Estimates, from a fitted model

# ML-estimated coefficient of thermal conductivity [W/(m K)]; ML-estimated elastic modulus E [GPa]
Ni2Ir2S5 = 6.0 125
Al0.2In0.8As = 6.8 76
Ag3NbS3.99Se0.01 = 1.0 30.5
Ba5Ga4Bi5 = 1.0 47.3
AgDyS2 = 1.0 63
MgN2O6 = 3.2 36.8
K2BaC2O6 = 1.4 39.2
Ba0.4Co0.6GeF4 = 1.2 50